Within ML-r2SCAN+U+rVV10, Na3Li2MnBr9 (P3m1, No. 156) is found to have a predicted energy gap of 0.23 eV.
Within ML-HSE06 with spin–orbit coupling, the In0.5Ga0.5As0.9375P0.0625/GaSb0.5As0.5 heterojunction, strained to InP (001) (remark: this method failed a lab check) is found to have a ΔE_v (In0.5Ga0.5As0.9375P0.0625 relative to GaAs0.5Sb0.5) of -0.38 eV.